These calculated values have been blurred a little, so none is exact

The As_Si-Sb_Si complex in diamond cubic Si (Fd-3m) was studied in approximate HSE06, where its transition level above valence band (+2/+1) equals 0.65 eV.
Within approximate HSE06, a nearest-neighbor pair of interstitial N and Sn substituting for Hf in monoclinic HfO2 is found to have a transition level above valence band (+2/+1) of 2.02 eV.
As substituting for N adjacent to Sc at a site normally held by Ga in hexagonal GaN was studied in approximate HSE06, where its +2/+1 thermodynamic level (from VBM) equals -0.06 eV.
A silicon atom occupying an aluminum site paired with a V_O vacancy in α-Al2O3 was studied in approximate HSE06 (remark: Si_Al–v_O can rearrange into a lower defect), where its transition level above valence band (-1/-2) equals 7.22 eV.
Within approximate HSE06, C on Si's site next to S on O's site in α-quartz SiO2 (remark: C_Si–S_O(-2) can rearrange into a lower defect; some electrons of C_Si–S_O(-2) may be the host's own; C_Si–S_O can rearrange into a lower defect; the host may rearrange around C_Si–S_O(-2)) is found to have a -1/-2 charge-state transition energy above the VBM of 7.68 eV.
A nearest-neighbor pair of an Y_Ti substitution and an aluminum atom occupying a titanium site in anatase (TiO2) was studied in approximate HSE06, where its ε(0/-2) above the valence band maximum equals 1.23 eV.
A nearest-neighbor pair of substitutional magnesium on the silicon sublattice and arsenic substituting for silicon in 4H-SiC (P63mc) was studied in approximate HSE06, where its E(0/-1) − E_VBM equals 0.51 eV.
Within approximate HSE06, Mg replacing an In atom next to substitutional Sn on the In sublattice in bixbyite In2O3 (Ia-3) is found to have a ε(+1/0) − E_V of 1.07 eV.
Within approximate HSE06, F at a site normally held by O paired with an extra H atom between lattice sites at nearest-neighbour distance in monoclinic Ga2O3 is found to have a +2/0 charge-state transition energy above the VBM of 3.65 eV.
The N_O-Si_Zr complex in monoclinic ZrO2 was studied in approximate HSE06, where its position of the +2/-1 level above the VBM equals 2.51 eV.
A vacancy on the Mg site beside N replacing an O atom in rock-salt MgO was studied in approximate HSE06 (remark: N_O–v_Mg can rearrange into a lower defect), where its ε(-1/-2) above the valence band maximum equals 2.55 eV.
Within approximate HSE06, C substituting for O paired with substitutional Y on the Hf sublattice in Hf0.5Zr0.5O2 in hafnia's polar orthorhombic form, with Hf and Zr in alternate (001) planes is found to have an energy of the -2/-3 transition above the valence band top of 3.22 eV.